Q: What does ML-r2SCAN give for MgAu [Cmcm]?
A: The luminous transmittance of a 10 nm thick film is 27.7 %.